These calculated values have been blurred a little, so none is exact

| Compound | System | Method | (-/0) thermodynamic transition level above the valence band edge [eV] |
|---|---|---|---|
| diamond (C) | complex formed by a C self-interstitial and the H interstitial (C_i–H_i) | approximate HSE06 | 4.46 |